# Approximate values from a learned model (not first-principles results)

Calculations on SrCaMgWO6 (P21/c) with ML-hybrid DFT (HSE06) yield an electronic permittivity of 3.86.
Calculations on AgPC3 (P42/mnm) with ML-DFT (r2SCAN) yield an electronic permittivity of 5.94.
With ML-hybrid DFT (HSE06), we obtain for CaAg2P4S12 (P4/nbm) an electronic permittivity of 5.01.
Calculations on CsRhF3 (I4/mcm) with ML-PBEsol+U yield an electronic permittivity of 3.91.
Calculations on Er2S3 (erbium sesquisulfide) (P21/m) with ML-r²SCAN and r²SCAN+rVV10 yield an electronic permittivity of 6.19.
Calculations on K2NaMnO4 (potassium sodium manganese oxide) (Fddd) with ML-r²SCAN+U and HSE06 yield an electronic permittivity of 2.79.
With ML-HSE06, on the structure from r²SCAN+rVV10, we obtain for PbZrS3 (lead zirconium sulfide) (Cmcm) an electronic permittivity in HSE06 of 9.2.
Calculations on BaCa8Sb6 (barium calcium antimonide) (R-3) with ML-r²SCAN and r²SCAN+rVV10 yield an electronic permittivity of 7.48.
Calculations on Na3Li3In4O9 (sodium lithium indium oxide) (R3m) with ML-hybrid DFT (HSE06) yield an electronic permittivity of 3.35.
Calculations on Ca2Zn(PO4)2·2H2O (P-1) with ML-r²SCANh yield an electronic permittivity of 2.75.
With ML-HSE06, on the structure from r²SCAN+U, we obtain for Y2MgO4 (I4/mmm) an electronic permittivity of 3.81.
Calculations on RbAg3ZrS4 (P-43m) with ML-hybrid DFT (HSE06) yield an electronic permittivity of 4.29.